* Cd3Se2S [Cc], In(S) center: ML-r2SCAN+rVV10 with HSE06 band edges (remark: further charges may be stable) transition level above valence band (+1/0) 1.43 eV
* Ba6Hf3S13 [P2], Ba(Hf) center: ML-DD-RSH-CAM (remark: further charges may be stable) transition level above valence band (+1/0) 0.56 eV